Estimates, from a fitted model

# ML-estimated highest phonon frequency [cm-1]; ML-estimated total thermal conductivity [W/(m K)]
MgTa2F12, 754 1.71
HoPS4, 579 2.04
Ni(AsI6)I, 240 0.72
Ca2Cu(IO)2, 572 2.62
Yb0.9Ce0.1AlB4, 1004 24.7
Fe2Sb0.24Ta1.76O7, 847 2.65
YScO4, 839 4.77
Rb2Pr2Cl6 (I4/m), 233 10.6
Lu3V3Sb8Cl4O22, 895 1.51
CdZrF6 (cadmium hexafluorozirconate), 632 2.74
In0.05Ga0.95N (F-43m), 678 52
ZnBiF5, 533 1.02
Ge0.15Sn0.85As, 180 13.8
Cd2NiWO6, 802 2.49
Rb2IrO3 (C2/c), 672 1.89
Eu2S3, 283 1.92
Ge6BH4I, 1806 2.10
Re7Hf2.95Zr0.05 (P6_3/mmc), 254 13.2
Ca2Fe0.08Nb0.92AsO6, 869 1.63
Mn2.4Ti0.6O4, 664 2.95
DyAuN2, 735 11.1
F3I, 601 1.14
CeC2Sn2, 868 14.9
HLuO2, 2387 4.24